At the ML-DFT-r2SCAN level, tetragonal BaMg2RhTe [P4/mmm] shows a B of 47 GPa. At the ML-DFT-r2SCAN level, orthorhombic Bi2Ru5Ni [Pbam] shows a hyperbolic bandwidth of 0.00 eV. According to ML-DFT-r2SCAN, monoclinic Sc4Sb2AsSe [P2/m] has an imaginary part of the dielectric function at 633 nm of 11. According to ML-DFT-r2SCAN, BaSiGa [P63/mmc] has a longitudinal sound velocity of 4.7 km s⁻¹. At the ML-DFT-r2SCAN level, orthorhombic Pt2Ni3Si [Fmmm] shows a localised surface plasmon Q factor (−ε1/ε2) for 633 nm light of 0.4. According to ML-r²SCAN+rVV10 shifted to the HSE06 gap, TlSmS2 [R-3m] has a double refraction at long wavelengths of 0.05. At the ML-DFT-r2SCAN level, tetragonal YZnPO [P4/nmm] (temperature: 300 K) shows a lattice thermal conductivity along [001] of 4 W m⁻¹ K⁻¹. At the ML-DFT-r2SCAN level, orthorhombic CsRbNi2O2 [Amm2] shows a r2SCAN band gap without spin-orbit coupling of 0.6 eV. At the ML-DFT-r2SCAN level, Ba2SrPd3Sb4 [P-4m2] shows a wavelength at the reflectance minimum of 570 nm. According to ML-DFT-r2SCAN, orthorhombic Sc3TlB5 [Cmcm] has a solar absorptance αs (opaque) of 50 %. According to ML-r²SCAN+rVV10, Fm-3m ZrN(100) covered by Pm-3m ScAl3(100) has a shortest interfacial contact distance of 2.2 angstrom. According to ML-r²SCAN+rVV10, the (21-34) surface of NaTmTe2 [R-3m] (from the bulk band edges) (remark: 4f levels left out) has an EA of 3.4 eV.